Ba2CrS4 (Imma, no. 74) was studied in ML-r2SCAN, from the Fermi surface, where its average Drude plasma frequency equals 1.36 eV.
La2Al2Te3Se2S2 (P2/m, no. 10) was studied in ML-r2SCAN meta-GGA, where its lattice contribution to the thermal conductivity at 300 K (directional average, single isotope per element, r2SCAN + BTE) equals 2.01 W m⁻¹ K⁻¹.
Cs4K6Zn15Cd10As20 (Cmcm, no. 63) was studied in ML-HSE06 hybrid DFT, where its estimated energy band gap equals 0.70 eV.
Within ML-r2SCAN+rVV10 with HSE06 band edges, Fm-3m ZrN(100) on Pnma Sb2Se3(100) (remark: this method failed a lab check) is found to have a φBn of 0.20 eV.
a (211)-oriented Na2ZnGeSe4 surface (I-42m, no. 121) was studied in ML-r2SCAN meta-GGA, where its γ_surf equals 0.34 J/m2.
Within ML-r2SCAN meta-GGA, Al2Se2Po (R3m, no. 160) is found to have a bulk modulus of 24.8 GPa.
Within ML-r2SCAN meta-GGA, a (112)-oriented ZrSi surface (Cmcm, no. 63) is found to have a γ_surf of 1.72 J/m2.
Within ML-r2SCAN meta-GGA, CaHfV2O8 (P-3m1, no. 164) is found to have a static dielectric constant κ of 15.5.